Surrogate-model predictions

Si interstitial carrying total charge 0 in zinc-blende AlAs was studied in ML-estimated r2SCAN, where its migration barrier equals 0.98 eV.

Within ML-estimated r2SCAN, the C_Te-V_Te pair in the 0 charge state in ZnTe [F-43m] (zinc-blende) is found to have a migration energy of 1.82 eV.

Within ML-r2SCAN, Y interstitial carrying total charge +1 in BAs (zinc-blende) is found to have a migration barrier of 2.28 eV.

Mobile interstitial Mn, q = 0 in CdTe (zinc-blende) was studied in surrogate r2SCAN, where its migration barrier equals 0.46 eV.